Surrogate-model predictions

With ML-predicted HSE06, we obtain for the nearest-neighbour configuration of Br substituting for O and a vacancy on the Sn sublattice in rutile SnO2 a charge-neutral pair binding energy of 4.42 eV.